This document contains no calculations or measurements, only machine-learned estimates of what each named method would give. Some random noise has been added.

The ML-r2SCAN+rVV10 value of the work of separation (relaxed separated slabs minus the joined interface, per unit area, with the impurity on its preferred side) for Tl(0001)/TaN-ended ε-Fe2N-type Ta2N(11-21) with 8.8 Cl atoms per square nanometre between film and substrate (remark: this method has passed no lab check, and failed one on pairs that react) is 0.52 J/m2.
Density functional theory with ML-HSE06 puts the total binding energy (energy released on assembling the neutral cluster from isolated neutral defects) for the Sn2GaV cluster in Ge (Fd-3m) at 2.18 eV.
The ML-HSE06 functional places the binding energy (cost of moving the two defects far apart, all species neutral) for SiGe, ordered as zinc blende (the real alloy is random) containing Ta on the Ge sublattice and Zn at a site normally held by Ge as nearest neighbours at 1.2 eV.
The predicted interstitial-to-cluster binding energy for the Hf interstitial attached to the vacancy-dopant cluster Bi3V in Ge (Fd-3m) (remark: all defects neutral), using ML-HSE06, is 1.4 eV.
The pairwise binding energy obtained with ML-HSE06 for one Cr atom in place of a host La atom adjacent to one Re atom in place of a host La atom in hexagonal La2O3 (remark: all defects neutral) is -0.2 eV.
Within the ML-HSE06 approximation, the neutral binding energy (referenced to the two isolated neutral defects, positive if pairing is favoured) for As occupying one Si site with one Nb atom in an interstitial position as its nearest neighbour in Si takes the value 0.5 eV.
Here the pair binding energy for a pair of adjacent defects in GaN (P63mc) comprising interstitial Sc and the Zr_i defect (remark: all defects neutral) is given by ML-HSE06 as 0.4 eV.
The defect binding energy (pair and separate parts all uncharged, positive means bound) obtained with ML-HSE06 for interstitial Cl as a nearest neighbour of Ga occupying one Si site in silicon is 1.29 eV.
Density functional theory with ML-r2SCAN puts the solute segregation energy (energy with the dopant at its preferred interface site less that with it in the semiconductor) for Zn on the Si sublattice at the Si(111) face beneath a layer of Mo3Si (remark: an idealized interface) at about -1.8 eV.
